# ML estimates

- monoclinic BiSb5Se8 (space group #12): ML-r2SCAN shifted to the HSE06 gap index of refraction n for 589 nm light 5.3
- monoclinic Na4Mn3O3(BO3)3(CO3) (space group #8): ML-r2SCAN+U shifted to the HSE06 gap index of refraction n for 589 nm light 1.9
- cubic Rb2AgRhI6 (space group #216): an ML model of an independent-particle absorption spectrum (r2SCAN+rVV10, shifted to HSE06's gap) index of refraction n for 589 nm light 2.8
- monoclinic Ti2WO6 (space group #11): ML-r2SCAN+U shifted to the HSE06 gap index of refraction n for 589 nm light 2.4
- triclinic Mn4H7S8NaO3 (space group #2): ML-r2SCAN+rVV10 shifted to the HSE06 gap index of refraction n for 589 nm light 2.4
- KMg2InO4 (space group P2/m): ML-r2SCAN+rVV10 shifted to the HSE06 gap index of refraction n for 589 nm light 1.8
- tetragonal Sr2MgGe2O7 (space group #113): ML-r2SCAN+rVV10 shifted to the HSE06 gap index of refraction n for 589 nm light 1.7
- Cs5La5Zn3Cd2O15 (space group P1): ML-r2SCAN+rVV10 shifted to the HSE06 gap index of refraction n for 589 nm light 2.0
- monoclinic BaFe2TiO6 (space group #15): ML-r2SCAN shifted to the HSE06 gap index of refraction n for 589 nm light 2.0
- orthorhombic YAsS (space group #62): ML-r2SCAN shifted to the HSE06 gap index of refraction n for 589 nm light 4.0
- monoclinic Pb4Zr3MoO12 (space group #6): ML-r2SCAN shifted to the HSE06 gap index of refraction n for 589 nm light 2.5
- rhombohedral Cs2RbGaCl6 (space group #146): ML-r2SCAN+rVV10 shifted to the HSE06 gap index of refraction n for 589 nm light 1.7
- monoclinic Li3TlGeO4 (space group #9): ML-r2SCAN+rVV10 shifted to the HSE06 gap index of refraction n for 589 nm light 2.0
- triclinic K4AlO4 (space group #2): ML-r2SCAN+U shifted to the HSE06 gap index of refraction n for 589 nm light 1.6
- orthorhombic CaCrZn3O7 (space group #67): ML-r2SCAN+U shifted to the HSE06 gap index of refraction n for 589 nm light 2.3
- rhombohedral Sr4Th3PuN8 (space group #166): ML-r2SCAN shifted to the HSE06 gap index of refraction n for 589 nm light 2.8
- orthorhombic Cs2Al2P3O8F7 (space group #41): ML-r2SCAN+U shifted to the HSE06 gap index of refraction n for 589 nm light 1.5
- tetragonal CsOH (space group #87): ML-r2SCAN+rVV10 shifted to the HSE06 gap index of refraction n for 589 nm light 1.7
- orthorhombic Cs2HfS3 (space group #64): ML-r2SCAN shifted to the HSE06 gap index of refraction n for 589 nm light 2.1
- Se2Mn(PO4)2 (space group P21/c): ML-r2SCAN+U shifted to the HSE06 gap index of refraction n for 589 nm light 1.8
- monoclinic BaTm4AgB3S12 (space group #14): ML-r2SCAN shifted to the HSE06 gap index of refraction n for 589 nm light 2.6
- tetragonal SbH5 (space group #87): ML-r2SCAN+rVV10 shifted to the HSE06 gap index of refraction n for 589 nm light 2.0
- hexagonal FrCoCl3 (space group #194): ML-r2SCAN+U+rVV10 shifted to the HSE06 gap index of refraction n for 589 nm light 1.8
- tetragonal RbAsS2 (space group #140): an ML model of an independent-particle absorption spectrum (r2SCAN, shifted to HSE06's gap) index of refraction n for 589 nm light 2.3
- rhombohedral Na4CdP2 (space group #166): ML-r2SCAN+rVV10 shifted to the HSE06 gap index of refraction n for 589 nm light 2.9
- monoclinic Si7H6BNbO3 (space group #14): ML-r2SCAN+rVV10 shifted to the HSE06 gap index of refraction n for 589 nm light 2.7
- LiGdMnO3 (space group Cmcm): ML-r2SCAN+U+rVV10 shifted to the HSE06 gap index of refraction n for 589 nm light 2.0
- rhombohedral ZnIrF6 (space group #148): ML-r2SCAN shifted to the HSE06 gap index of refraction n for 589 nm light 1.8
- orthorhombic FrAgCoS3 (space group #63): ML-r2SCAN shifted to the HSE06 gap index of refraction n for 589 nm light 2.9
- RbLaS2 (space group P21/c): ML-r2SCAN+rVV10 shifted to the HSE06 gap index of refraction n for 589 nm light 2.2
- monoclinic Bi2CoSnO6 (space group #14): ML-r2SCAN+U shifted to the HSE06 gap index of refraction n for 589 nm light 2.5
- monoclinic CuAu2ScO6 (space group #15): ML-r2SCAN+rVV10 shifted to the HSE06 gap index of refraction n for 589 nm light 3.3